Surrogate-model predictions

{"formula": "cubic Y2O3", "case": "La-on-Y substitution and the N-on-O substitution side by side", "xc": "ML-estimated HSE06", "binding energy for all-neutral constituents [eV]": 0.11}
{"formula": "diamond cubic Si", "sg": "Fd-3m", "case": "nearest-neighbour configuration of the Al_Si substitutional defect and one N atom in an interstitial position", "xc": "surrogate HSE06", "binding energy (positive if they attract) (Al_Si(-1) + N_i(+1) → Al_Si–N_i(0)) [eV]": 1.15}
{"formula": "CaF2", "sg": "Fm-3m", "case": "K-on-Ca substitution adjacent to Hf at a site normally held by Ca", "xc": "ML-estimated HSE06", "remark": "shallow levels aren't counted", "location of ε(+2/+1) above the valence band edge [eV]": 0.67}
{"formula": "rutile GeO2", "case": "K-on-Ge substitution with interstitial F as its nearest neighbour", "xc": "estimated HSE06", "remark": "shallow levels aren't counted", "E(+2/+1) − E_VBM [eV]": 0.2}
{"formula": "Hf0.5Zr0.5O2 in hafnia's polar orthorhombic form, with Hf and Zr in alternate (001) planes", "case": "complex of the Y-on-Zr substitution and interstitial Zr at nearest-neighbour separation", "xc": "ML-HSE06", "binding energy in the neutral charge state [eV]": 4.27}
{"formula": "4H-SiC", "case": "Ge at a site normally held by C and Ga on the Si sublattice side by side", "xc": "ML-HSE06", "binding energy (positive if they attract) (between neutral defects) [eV]": 0.85}
{"formula": "zinc-blende AlAs", "sg": "F-43m", "case": "Si on Al's site next to interstitial Ni", "xc": "ML-HSE06", "binding energy for all-neutral constituents [eV]": 0.13}
{"formula": "c-In2O3", "case": "substitutional F on the O site paired with one Cl atom in an interstitial position at nearest-neighbour distance", "xc": "estimated HSE06", "binding energy (Fermi level at the host's own trapped hole's level) [eV]": -0.25}
{"formula": "rhombohedral LaAlO3", "sg": "R-3c", "case": "complex of an In atom occupying a La site and a Li atom at an interstitial site", "xc": "ML-estimated HSE06", "binding energy (positive if they attract) (between neutral defects) [eV]": 0.29}
{"formula": "monoclinic HfO2", "sg": "P21/c", "case": "H atom at an interstitial site beside a Ti atom occupying a Hf site", "xc": "estimated HSE06", "complex binding energy with E_F at the conduction band's bottom [eV]": -0.36}
{"formula": "rutile TiO2", "case": "Al substituting for Ti and Re on the Ti sublattice on neighbouring sites", "xc": "estimated HSE06", "stabilization energy of the pair in Al_Ti(-1) + Re_Ti(0) → Al_Ti–Re_Ti(-1) [eV]": 0.11}
{"formula": "wurtzite GaN", "case": "P replacing a Ga atom paired with a Cl interstitial", "xc": "ML-predicted HSE06", "charge-neutral pair binding energy [eV]": 1.81}